Machine-learning estimates, not calculations

Formula & Space group & Case & Theory & Remark & Result \\
\hline
disilicon dinitride oxide (Si2N2O) & No. 36 & Fe_i–V_N pair & ML-predicted HSE06 & - & binding energy E_b ((V_N-Fe_i)^{•} formed from V_N^{×} + Fe_i^{•}, energy cost of separating the pair) 2.03 eV \\
4H-silicon carbide & No. 186 & Mg_C–B_C pair & ML-HSE06 & shallow levels aren't counted & E(3-/2-) - E_VBM 2.77 eV \\
baddeleyite-type hafnium oxide & - & Sn_Hf–K_Hf pair & ML-predicted HSE06 & - & binding energy E_b ((K_Hf-Sn_Hf)′′′ formed from K_Hf′′′ + Sn_Hf^{×}, energy cost of separating the pair) 0.35 eV \\
beryllium oxide (BeO) & No. 186 & migration of the Cu_Be–V_Be pair, wurtzite, 4- charge state & estimated r2SCAN & - & migration barrier 1.85 eV \\
alpha-tin monoxide & No. 129 & Si_Sn–In_Sn pair & surrogate HSE06 & shallow levels aren't counted & E(-/0) - E_VBM 0.07 eV \\
bixbyite scandium oxide & - & Sb_Sc–Ga_Sc pair & estimated HSE06 & - & binding energy E_b ((Ga_Sc-Sb_Sc)^{×} formed from Ga_Sc^{×} + Sb_Sc^{×}, energy cost of separating the pair) 0.24 eV \\
diamond cubic Si & Fd-3m & Ta on Si's site next to Zn on Si's site & surrogate HSE06 & shallow levels aren't counted & E(0/+) - E_VBM 0.04 eV \\
alpha-quartz SiO2 & P3221 & B on Si's site next to Be on Si's site & surrogate HSE06 & shallow levels aren't counted & E(3-/2-) - E_VBM 4.97 eV \\
anatase (titanium dioxide) & - & Sc_Ti–Mg_Ti pair & ML-estimated HSE06 & shallow levels aren't counted & E(3-/-) - E_VBM 1.36 eV \\
ordered Hf0.5Zr0.5O2 & No. 7 & Y_Zr–Ca_Hf pair, an ordered alloy & ML-estimated HSE06 & - & binding energy E_b ((Ca_Hf-Y_Zr)^{•} formed from Ca_Hf^{×} + Y_Zr^{•}, energy cost of separating the pair) 0.8 eV \\
hexagonal lanthanum oxide & - & O_i–Mn_i pair & estimated HSE06 & shallow levels aren't counted & E(-/0) - E_VBM 3.08 eV \\
alpha-gallium nitride & - & N_i–C_i pair & estimated HSE06 & - & binding energy E_b ((C_i-N_i)^{•••} formed from C_i^{••} + N_i^{•}, energy cost of separating the pair) 0.6 eV \\
InGaZnO4 & P2/m & Hf on Zn's site next to Si on Zn's site, an ordered alloy & surrogate HSE06 & - & binding energy E_b (neutral defects, energy cost of separating the pair) -0.72 eV \\
zincblende ZnS & - & interstitial N atom paired with B on the Zn site & estimated HSE06 & shallow levels aren't counted & E(0/+) - E_VBM 0.77 eV \\
bixbyite indium oxide & - & O_i–P_O pair & ML-estimated HSE06 & shallow levels aren't counted & E_CBM - E(3+/5+) 1.65 eV \\
cubic boron nitride & - & S_N–La_B pair & ML-HSE06 & shallow levels aren't counted & E(0/+) - E_VBM 5.54 eV \\
β-silicon nitride & - & Te_N–Al_Si pair & ML-estimated HSE06 & shallow levels aren't counted & E(2+/3+) - E_VBM 0.01 eV \\
β-gallium oxide & No. 12 & Mo_Ga–I_O pair & ML-estimated HSE06 & shallow levels aren't counted & E(5+/6+) - E_VBM 0.04 eV \\
monoclinic ZrO2 & P21/c & Ga on Zr's site next to interstitial Ni & ML-estimated HSE06 & shallow levels aren't counted & E(+/2+) - E_VBM 1.26 eV \\
HfSiO4 & I41/amd & As on O's site next to Na on Hf's site & surrogate HSE06 & - & binding energy E_b ((As_O-Na_Hf)^{•} formed from As_O^{••} + Na_Hf′, energy cost of separating the pair) 4.9 eV \\
2H-WSe2 & P63/mmc & Na on W's site next to a vacancy of W & ML-predicted HSE06 & - & binding energy E_b ((Na_W-V_W)′′′ formed from Na_W′′ + V_W′, energy cost of separating the pair) 1.53 eV \\
corundum (alumina) & - & Fe_Al–Cl_O pair & ML-HSE06 & shallow levels aren't counted & E(2-/-) - E_VBM 7.99 eV \\
MgO & Fm-3m & C on Mg's site next to C on O's site & ML-HSE06 & - & binding energy E_b (neutral defects, energy cost of separating the pair) 6.43 eV \\
ZB gallium arsenide & - & Si_As–Na_Ga pair & estimated HSE06 & shallow levels aren't counted & E(-/0) - E_VBM 0.21 eV \\